Machine-learning estimates, not calculations

With surrogate HSE06, we obtain for a Ni_W substitution beside a B atom occupying a W site in 2H-WS2 a binding energy (positive if they attract) (B_W(-1) + Ni_W(0) → B_W–Ni_W(-1)) of 0.27 eV.